Crystal & Method & Interface spacing [Å] \\
\hline
Hf(0001) on Sr-ended SrVO3(001) (cubic perovskite structure) & ML-r²SCAN+rVV10 & 2.34 \\